Surrogate-model predictions

{"compound": "monoclinic ZrO₂", "system": "Li-Zn pair (Li_Zr–Zn_Zr)", "method": "ML-estimated HSE06", "binding energy for Li_Zr⁻¹ + Zn_Zr⁻¹ ⇌ (Li_Zr–Zn_Zr)⁻² (energy released on pairing) [eV]": 1.03}
{"compound": "baddeleyite-type HfO₂", "system": "Mn-N pair (Mn_Hf–N_O)", "method": "ML-estimated HSE06", "binding energy for Mn_Hf⁰ + N_O⁺⁴ ⇌ (Mn_Hf–N_O)⁺⁴ (energy released on pairing) [eV]": 1.44}
{"compound": "alpha-Al₂O₃", "system": "Mg-Cr pair (Mg_Al–Crᵢ)", "method": "surrogate HSE06", "binding energy for Mg_Al⁻¹ + Crᵢ⁻¹ ⇌ (Mg_Al–Crᵢ)⁻² (energy released on pairing) [eV]": -0.19}
{"compound": "3C-SiC", "system": "Bi-Cl pair (Bi_Si–Cl_Si)", "method": "ML-predicted HSE06", "binding energy for Bi_Si⁺¹ + Cl_Si⁻¹ + e⁻ ⇌ (Bi_Si–Cl_Si)⁻¹ (energy released on pairing) [eV]": 0.92}
{"compound": "β-Ga₂O₃", "space_group": "C2/m", "system": "complex formed by a native Ga interstitial and an interstitial vanadium atom", "method": "surrogate HSE06", "binding energy for Gaᵢ⁺³ + vanadiumᵢ⁺³ ⇌ (Gaᵢ–vanadiumᵢ)⁺⁶ (energy released on pairing) [eV]": -1.92}
{"compound": "low quartz (SiO₂)", "system": "complex formed by a vacant O site and an interstitial vanadium atom", "method": "ML-HSE06", "binding energy for Va_O⁺² + vanadiumᵢ⁺² ⇌ (Va_O–vanadiumᵢ)⁺⁴ (energy released on pairing) [eV]": -2.09}
{"compound": "ordered Hf₀.₅Zr₀.₅O₂", "space_group": "Pc", "system": "Fe-Li pair (Fe_Hf–Li_Hf), ordered alloy", "method": "ML-HSE06", "binding energy for neutral defects (energy released on pairing) [eV]": 0.62}